Estimated by a model fitted to DFT

When a Li interstitial defect adjacent to Mo replacing C in 4H-silicon carbide is calculated with ML-estimated DFT-HSE06 (remark: shallow levels aren't counted), the (2+/+) CTL above the VBM is 1.52 eV.
When a Cu interstitial defect adjacent to Ge replacing Y in cubic yttria (space group #206) is calculated with ML-DFT-HSE06 (remark: shallow levels aren't counted), the (-/2-) CTL above the VBM is 4.77 eV.
When Nb replacing Zr adjacent to Mg replacing Zr in monoclinic zirconium dioxide is calculated with ML-DFT-HSE06 (remark: shallow levels aren't counted), the (-/2-) CTL above the VBM is 4.24 eV.
When a Cu interstitial defect adjacent to Sn replacing Al in sapphire (aluminum oxide) is calculated with ML-predicted DFT-HSE06 (remark: shallow levels aren't counted), the (2+/0) CTL above the VBM is 5.12 eV.
When Ca on Ga's site next to Mo on Ga's site in wurtzite GaN (space group P63mc) is calculated with ML-estimated DFT-HSE06 (remark: shallow levels aren't counted), the (+/0) CTL above the VBM is 2.02 eV.
We ran ML-DFT-HSE06 on Ti replacing B adjacent to Nb replacing B in h-boron nitride (remark: shallow levels aren't counted) and found that its (3+/2+) CTL above the VBM is 0.77 eV.
When Sr replacing Sc adjacent to Br replacing O in C-type scandia is calculated with estimated DFT-HSE06 (remark: shallow levels aren't counted), the (2+/+) CTL above the VBM is 0.73 eV.